Surrogate-model predictions

surrogate HSE06 run on cubic Y2O3, Sr_Y substitutional defect with one Li atom in place of a host Y atom as its nearest neighbour (remark: shallow levels aren't counted) finished: ε(-2/-3) referenced to the valence band edge = 1.78 eV
ML-predicted HSE06 run on m-HfO2, interstitial Fe next to interstitial N (remark: shallow levels aren't counted) finished: ε(+4/+3) − E_V = 1.31 eV
surrogate HSE06 run on monoclinic ZrO2 in P21/c, La on Zr's site next to S on O's site (remark: shallow levels aren't counted) finished: location of ε(+5/+3) above the valence band edge = 1.16 eV
ML-estimated HSE06 run on h-BN in P63/mmc, nearest-neighbour configuration of one F atom in an interstitial position and Si at a site normally held by N (remark: shallow levels aren't counted) finished: transition level above valence band (+3/+2) = 0.2 eV
ML-HSE06 run on alpha-Al2O3 in R-3c, Sn on Al's site next to interstitial Ni (remark: shallow levels aren't counted) finished: location of ε(0/-1) above the valence band edge = 5.71 eV
surrogate HSE06 run on bixbyite In2O3, substitutional S on the O sublattice paired with Sn at an In site (remark: shallow levels aren't counted) finished: ε(+7/+5) above the valence band maximum = 0.49 eV